CaI2(0001) deposited on Sr2TiO4(001)
functional: ML-r2SCAN+rVV10 with HSE06 band edges
Ev(CaI2) - Ev(Sr2TiO4): -1.97 eV

Cu2HgSiTe4(103) deposited on Si(100)
functional: ML-r2SCAN+rVV10 with HSE06 band edges
Ev(Cu2HgSiTe4) - Ev(Si): 0.19 eV

MgS(100) deposited on Bi2O3(010)
functional: ML-r2SCAN+rVV10 with HSE06 band edges
Ev(MgS) - Ev(Bi2O3): 0.57 eV

Ga2AsP(112) [zincblende (110)] deposited on CaF2(110)
functional: ML-r2SCAN+rVV10 with HSE06 band edges
Ev(Ga2AsP) - Ev(CaF2): 5.83 eV

AlInN2(110) [wurtzite (10-10)] deposited on GdScO3(110)
functional: ML-r2SCAN+rVV10 with HSE06 band edges
remark: 4f levels left out
Ev(AlInN2) - Ev(GdScO3): 1.32 eV

MgGeN2(010) deposited on t-HfO2(100), coincidence cell 2
functional: ML-r2SCAN+rVV10 with HSE06 band edges
Ev(MgGeN2) - Ev(HfO2): 1.60 eV

ScNbO4(11-1) deposited on GaAs(110)
functional: ML-r2SCAN+rVV10 with HSE06 band edges
Ev(ScNbO4) - Ev(GaAs): -3.68 eV

Si(111) deposited on Ag2MoO4(110)
functional: ML-r2SCAN+rVV10 with HSE06 band edges
Ev(Si) - Ev(Ag2MoO4): 1.39 eV

Na2PtO2(011) deposited on KLaO2(0001), coincidence cell 4
functional: ML-r2SCAN+rVV10 with HSE06 band edges
Ev(Na2PtO2) - Ev(KLaO2): 1.01 eV

Ge(110) deposited on Ba4Sb2O(001)
functional: ML-r2SCAN+rVV10 with HSE06 band edges
Ev(Ge) - Ev(Ba4Sb2O): 0.38 eV

MgO(100) deposited on BaO2(110)
functional: ML-r2SCAN+rVV10 with HSE06 band edges
Ev(MgO) - Ev(BaO2): -0.59 eV

Pbca ZnSb(100) on I-42m Cu2HgSiTe4(001)
functional: ML-r2SCAN+rVV10 with HSE06 band edges
Ev(ZnSb) - Ev(Cu2HgSiTe4): 0.04 eV

orthorhombic perovskite BaTiO3(100) deposited on LaAsTe(100)
functional: ML-r2SCAN+rVV10 with HSE06 band edges
Ev(BaTiO3) - Ev(LaAsTe): -3.47 eV

Cmc21 BaZnF4(010) on Fd-3m ZnRh2O4(110), fit 2
functional: ML-r2SCAN+rVV10 with HSE06 band edges
Ev(BaZnF4) - Ev(ZnRh2O4): -3.40 eV

Gd3GaO6(110) deposited on YOF(0001)
functional: ML-r2SCAN+rVV10 with HSE06 band edges
remark: 4f levels left out
Ev(Gd3GaO6) - Ev(YOF): 0.87 eV

I4/mmm PbF4(001) on P63mc ZnO(11-20)
functional: ML-r2SCAN+rVV10 with HSE06 band edges
Ev(PbF4) - Ev(ZnO): -3.01 eV

Ga2Te5(121) deposited on hexagonal MoTe2(0001), coincidence cell 2
functional: ML-r2SCAN+rVV10 with HSE06 band edges
Ev(Ga2Te5) - Ev(MoTe2): -0.38 eV

SrSnO3(010) deposited on CuGaSe2(110)
functional: ML-r2SCAN+rVV10 with HSE06 band edges
Ev(SrSnO3) - Ev(CuGaSe2): -2.39 eV

Si(111) deposited on YSF(0001)
functional: ML-r2SCAN+rVV10 with HSE06 band edges
Ev(Si) - Ev(YSF): 2.23 eV

La2O2S(01-11) deposited on Ca4P2O(001)
functional: ML-r2SCAN+rVV10 with HSE06 band edges
Ev(La2O2S) - Ev(Ca4P2O): -2.00 eV

GeS2(001) deposited on Si(111), coincidence cell 3
functional: ML-r2SCAN+rVV10 with HSE06 band edges
Ev(GeS2) - Ev(Si): -1.38 eV

C2/m Zn2V2O7(021) on Fm-3m Rb2PbCl6(111)
functional: ML-r2SCAN+rVV10 with HSE06 band edges
Ev(Zn2V2O7) - Ev(Rb2PbCl6): -0.16 eV

I-42d AgAlS2(101) on P213 RuSi(100)
functional: ML-r2SCAN+rVV10 with HSE06 band edges
Ev(AgAlS2) - Ev(RuSi): -1.07 eV

R-3m RbLaO2(0001) on C2/m HgCdO2(11-1)
functional: ML-r2SCAN+rVV10 with HSE06 band edges
Ev(RbLaO2) - Ev(HgCdO2): 1.44 eV

SrN6(011) deposited on PbBr2(101)
functional: ML-r2SCAN+rVV10 with HSE06 band edges
Ev(SrN6) - Ev(PbBr2): 0.04 eV

F-43m ZnS(110) on Pmn21 Ag3PS4(110)
functional: ML-r2SCAN+rVV10 with HSE06 band edges
Ev(ZnS) - Ev(Ag3PS4): -0.49 eV

RbDyS2(10-14) deposited on CaCN2(01-12)
functional: ML-r2SCAN+rVV10 with HSE06 band edges
remark: 4f levels left out
Ev(RbDyS2) - Ev(CaCN2): 0.52 eV

HfS3(001) deposited on LaOF(001)
functional: ML-r2SCAN+rVV10 with HSE06 band edges
Ev(HfS3) - Ev(LaOF): 0.12 eV

P63/mmc MoS2(0001) on Pm-3m K3OI(100)
functional: ML-r2SCAN+rVV10 with HSE06 band edges
Ev(MoS2) - Ev(K3OI): -0.47 eV

Pm-3m CsBr(110) on Cmcm InPO4(010)
functional: ML-r2SCAN+rVV10 with HSE06 band edges
Ev(CsBr) - Ev(InPO4): 1.95 eV

Fd-3m Ge(111) on I4/mcm Ba3SiO5(001)
functional: ML-r2SCAN+rVV10 with HSE06 band edges
Ev(Ge) - Ev(Ba3SiO5): 1.76 eV

Fm-3m LiF(100) on P3221 SiO2(10-10)
functional: ML-r2SCAN+rVV10 with HSE06 band edges
Ev(LiF) - Ev(SiO2): -1.49 eV